RbTmO2 (space group R-3m), Zr on Tm's site
functional: ML-HSE06
remark: further charges may be stable; 4f levels left out
transition level ε(1+/0) measured from the VBM: 4.80 eV

NaMgSc3In21Sb25 (space group F-43m), Sb on In's site
functional: ML-r²SCAN+rVV10 with HSE06 band edges
remark: further charges may be stable
transition level ε(1+/0) measured from the VBM: 0.57 eV